Crystal & Space group & Functional & Reflectance at the dip minimum [%] \\
\hline
MnHfSe$_2$ & Fm$\bar{3}$m, cubic & ML-r²SCAN & 24.8 \\
Rh$_5$Ir$_3$ & P4/mmm, tetragonal & ML-r²SCAN & 75.3 \\
Zr$_3$In & I4/mmm, tetragonal & ML-r²SCAN & 51.2 \\
YMgNi$_4$Ag$_2$ & P4/mmm, tetragonal & ML-r²SCAN & 44.9 \\
Ca$_3$PtZn$_8$ & R$\bar{3}$m, rhombohedral & ML-r²SCAN & 61.0 \\
Sr$_2$Al$_8$GaIr$_3$ & R3m, rhombohedral & ML-r²SCAN & 41.7 \\
Ba$_2$Mn$_5$Sn$_5$Pt$_4$ & Pba2, orthorhombic & ML-r²SCAN & 44.2 \\
YTiCoRu & F$\bar{4}$3m, cubic & ML-r²SCAN & 49.4 \\
La$_6$Pt$_2$Zn & Fmmm, orthorhombic & ML-r2SCAN+rVV10 & 53.5 \\
Sr$_3$Sc$_2$Al$_7$ & R$\bar{3}$m, rhombohedral & ML-r²SCAN & 50.7 \\
BaPdGa6 & P4/mmm & ML-r²SCAN & 53.7 \\
GdTi$_2$Pd$_8$ & C2/m, monoclinic & ML-r²SCAN & 51.7 \\
Zr$_4$NiBi$_2$ & I4/mcm, tetragonal & ML-r²SCAN & 42.1 \\
Cu$_2$In$_2$Sn & C2/c, monoclinic & ML-r²SCAN & 73.2 \\
La$_2$Pd$_4$TiAs$_3$ & P$\bar{4}$m2, tetragonal & ML-r²SCAN & 42.3 \\
HfIr$_5$Al$_4$ & P4/mmm, tetragonal & ML-r²SCAN & 39.6 \\
Ca$_6$Al$_6$In$_3$SiGe$_2$ & Pc, monoclinic & ML-r²SCAN & 54.6 \\
La$_2$KGaN & P2$_1$/m, monoclinic & ML-r2SCAN+rVV10 & 31.2 \\
ZrNbAl2 & P4/mmm & ML-r²SCAN & 45.0 \\
Hg2Pd & I4/mmm & ML-r²SCAN & 46.7 \\
Tl$_3$Cd$_8$InAg$_3$BN$_4$ & P2$_1$/m, monoclinic & ML-r2SCAN+rVV10 & 48.4 \\
VZrGa4 & F-43m & ML-r²SCAN & 51.1 \\
BaCa4Pr3Sb16 & Pm & ML-r²SCAN & 47.9 \\
HfNiZn$_{11}$ & I$\bar{4}$2m, tetragonal & ML-r²SCAN & 54.6 \\
Ba$_2$Y$_4$Mg$_9$OsPt$_2$ & Pn$\bar{3}$, cubic & ML-r²SCAN & 48.3 \\
La$_5$BrTa$_{19}$ & I4mm, tetragonal & ML-r²SCAN & 47.6 \\
Ru11In5 & Pm-3m & ML-r²SCAN & 57.9 \\
Cu$_5$Au$_2$Zn$_5$ & P2$_1$2$_1$2$_1$, orthorhombic & ML-r²SCAN & 50.4 \\
K$_2$NaAu$_4$ & R$\bar{3}$m, rhombohedral & ML-r2SCAN+rVV10 & 31.0 \\
YLu$_{20}$Ge$_4$Te$_3$ & Pm, monoclinic & ML-r²SCAN & 42.8 \\
Ga$_5$Ir$_6$Si & Immm, orthorhombic & ML-r²SCAN & 43.8 \\
BaCa$_2$Zn$_3$FeSi$_2$ & I$\bar{4}$2d, tetragonal & ML-r²SCAN & 44.7 \\